Source of all values: a machine-learned model estimating the named method's output, not calculations or measurements. Some random noise has been added.

What does ML-estimated HSE06 give for the complex binding energy (sum of the two neutral formation energies minus that of the neutral pair) of one Fe atom in an interstitial position as a nearest neighbour of the C_i defect in germanium? 2.3 eV.
When silicon containing Al at a site normally held by Si and the Li-on-Si substitution as nearest neighbours is treated with ML-estimated HSE06, the neutral-pair binding energy is 1.4 eV.
Within ML-estimated HSE06, the defect-pair binding energy (all species neutral, positive for attraction) for Ru at a site normally held by Ge and Ru at an interstitial site side by side in SiGe, ordered as zinc blende (the real alloy is random) comes to 1.6 eV.
Checked the ML-estimated HSE06 total binding energy (energy released on assembling the neutral cluster from isolated neutral defects) for the Al3ZnV complex in silicon and got 5.3 eV.
When the complex formed when Ag at an interstitial site joins the vacancy-centred In2V cluster in germanium is treated with ML-estimated HSE06, the interstitial binding energy (relative to the existing neutral cluster and a distant neutral interstitial, positive if bound) is about 2.9 eV.
In the case of the nearest-neighbour pair of Br at a site normally held by Si and the Be_Ge substitutional defect in SiGe (F-43m) (remark: all defects neutral), the binding energy from ML-estimated HSE06 is 2.40 eV.
Evaluating the interstitial-to-cluster binding energy for the F_i defect added to a vacant site bordered by one B in substitutional positions in Ge (remark: all defects neutral) with ML-estimated HSE06 gives 2.8 eV.
The neutral-pair binding energy that ML-estimated HSE06 assigns to a single H atom replacing Si and a single S interstitial side by side in SiGe, ordered as zinc blende (the real alloy is random) is 2.91 eV.
The value we adopt for the ML-estimated HSE06 trap binding energy (last interstitial only, all species neutral, positive if trapped) of the Sn4V cluster in Ge after capturing the N_i defect is 3.8 eV.
Estimated neutral-pair binding energy (positive when the pair is more stable than its separate neutral parts) for the nearest-neighbour configuration of Pd substituting for Ge and Sc substituting for Ge in SiGe, ordered as zinc blende (the real alloy is random) (ML-estimated HSE06): 0.8 eV.
